Values estimated by a neural network for possibly hypothetical materials (not first-principles results):

We ran ML-r2SCAN+rVV10 on Cu and Hg on each other's sites in Cu2HgMnTe4 in I-42m (charge: 0) and found that its energy to exchange two nearby atoms is 0.07 eV. We ran ML-r²SCAN on NaGdRu<sub>3</sub>Si<sub>2</sub>As in P3m1 and found that its formation energy is -0.63 eV per atom.